Estimates for ideal, clean interfaces

Y(0001) on Ca-terminated CaZrO3(010)
functional: ML-predicted r2SCAN+rVV10
remark: this method failed a lab check: a work of adhesion's change between two substrates
work of separation: 1.65 J/m²